ML-HSE06 predicts that a K2H2Se(11-1) slab in C2/c, No. 15 (from the bulk band edges) has an ionization energy of 4.67 eV.
ML-HSE06 gives a K2SbAsS4(11-1) slab in Pc, No. 7 (from the bulk band edges) an ionization energy of 5.19 eV.